an Al3Tl/a-HfO2 stack was studied in ML-r²SCAN (remark: a learned potential made the glass; this method failed a lab check), where its effective work function (EWF) equals 3.47 eV. Within ML-r²SCAN, a crystalline Mo3Ni/a-ZrO2 stack, with 4.5 interfacial O atoms per nm² (remark: a learned potential made the glass; this method failed a lab check) is found to have an effective work function (EWF) of 4.30 eV. Within ML-r²SCAN, a crystalline CdBe/a-ZrO2 stack, with 7 interfacial O atoms per nm² (remark: a learned potential made the glass; this method failed a lab check) is found to have an effective work function (EWF) of 3.98 eV. Within ML-r²SCAN, a Ga3Pt/a-ZrO2 stack (remark: a learned potential made the glass; this method failed a lab check) is found to have an effective work function (EWF) of 3.92 eV. Within ML-r²SCAN, a crystalline Ta3HfN4/a-HfO2 stack (remark: a learned potential made the glass; this method failed a lab check) is found to have an effective work function (EWF) of 4.45 eV. Within ML-r²SCAN, a largely disordered LaRe/a-HfO2 stack (remark: a learned potential made the glass; this method failed a lab check) is found to have an effective work function (EWF) of 3.34 eV. Within ML-r²SCAN, Zn3Si on amorphous ZrO2 (remark: a learned potential made the glass; this method failed a lab check) is found to have an effective work function (EWF) of 3.93 eV. Within ML-r²SCAN, a crystalline Ta3NbC4/a-ZrO2 stack (remark: a learned potential made the glass; this method failed a lab check) is found to have an effective work function (EWF) of 3.91 eV. Within ML-r²SCAN, a MnNb/a-HfSiO4 stack (remark: a learned potential made the glass; this method failed a lab check) is found to have an effective work function (EWF) of 4.09 eV. Within ML-r²SCAN, a GaOs/a-HfSiO4 stack (remark: a learned potential made the glass; this method failed a lab check) is found to have an effective work function (EWF) of 4.28 eV. a Re3Ti/a-HfSiO4 stack was studied in ML-r²SCAN (remark: a learned potential made the glass; this method failed a lab check), where its effective work function (EWF) equals 4.14 eV. Within ML-r²SCAN, a crystalline WN/a-ZrO2 stack, with 4.5 interfacial O atoms per nm² (remark: a learned potential made the glass; this method failed a lab check) is found to have an effective work function (EWF) of 4.56 eV. Within ML-r²SCAN, a crystalline Hf3V/a-Al2O3 stack (remark: a learned potential made the glass; this method failed a lab check) is found to have an effective work function (EWF) of 3.58 eV. a Lu3W/a-HfSiO4 stack was studied in ML-r²SCAN (remark: a learned potential made the glass; this method failed a lab check), where its effective work function (EWF) equals 3.72 eV. an OsSn/a-Al2O3 stack, with 2 interfacial O atoms per nm² was studied in ML-r²SCAN (remark: a learned potential made the glass; this method failed a lab check), where its effective work function (EWF) equals 4.64 eV. a CoTi/a-HfSiO4 stack was studied in ML-r²SCAN (remark: a learned potential made the glass; this method failed a lab check), where its effective work function (EWF) equals 3.98 eV. Within ML-r²SCAN, a Sr3Al/a-ZrO2 stack (remark: a learned potential made the glass; this method failed a lab check) is found to have an effective work function (EWF) of 3.53 eV. Within ML-r²SCAN, a largely disordered HfNi/a-ZrO2 stack (remark: a learned potential made the glass; this method failed a lab check) is found to have an effective work function (EWF) of 3.63 eV. Within ML-r²SCAN, a LaRe/a-Al2O3 stack (remark: a learned potential made the glass; this method failed a lab check) is found to have an effective work function (EWF) of 3.32 eV. Within ML-r²SCAN, a Ru3Ir/a-HfSiO4 stack, with 7 interfacial O atoms per nm² (remark: a learned potential made the glass; this method failed a lab check) is found to have an effective work function (EWF) of 5.96 eV. Within ML-r²SCAN, a Cd3Ga/a-SiO2 stack (remark: a learned potential made the glass; this method failed a lab check) is found to have an effective work function (EWF) of 3.90 eV. a W3Pt/a-Al2O3 stack was studied in ML-r²SCAN (remark: a learned potential made the glass; this method failed a lab check), where its effective work function (EWF) equals 4.38 eV. Within ML-r²SCAN, Y3Ir on amorphous Al2O3 (remark: a learned potential made the glass; this method failed a lab check) is found to have an effective work function (EWF) of 3.37 eV. a crystalline ScYC2/a-Al2O3 stack was studied in ML-r²SCAN (remark: a learned potential made the glass; this method failed a lab check), where its effective work function (EWF) equals 3.43 eV. a crystalline AlSiC2/a-HfSiO4 stack was studied in ML-r²SCAN (remark: a learned potential made the glass; this method failed a lab check), where its effective work function (EWF) equals 4.00 eV. Within ML-r²SCAN, a crystalline Mo3Ti/a-ZrO2 stack, with 2 interfacial O atoms per nm² (remark: a learned potential made the glass; this method failed a lab check) is found to have an effective work function (EWF) of 3.88 eV. Within ML-r²SCAN, a crystalline TaV/a-HfO2 stack (remark: a learned potential made the glass; this method failed a lab check) is found to have an effective work function (EWF) of 3.81 eV. Within ML-r²SCAN, a Tc3Cu/a-ZrO2 stack, with 7 interfacial O atoms per nm² (remark: a learned potential made the glass; this method failed a lab check) is found to have an effective work function (EWF) of 4.99 eV. a largely disordered La/a-SiO2 stack was studied in ML-r²SCAN (remark: a learned potential made the glass; this method failed a lab check), where its effective work function (EWF) equals 3.10 eV. a crystalline RuV/a-ZrO2 stack was studied in ML-r²SCAN (remark: a learned potential made the glass; this method failed a lab check), where its effective work function (EWF) equals 4.05 eV. Within ML-r²SCAN, a crystalline Ni3Nb/a-Al2O3 stack (remark: a learned potential made the glass; this method failed a lab check) is found to have an effective work function (EWF) of 4.36 eV. ZrTa on amorphous HfO2 was studied in ML-r²SCAN (remark: a learned potential made the glass; this method failed a lab check), where its effective work function (EWF) equals 3.54 eV.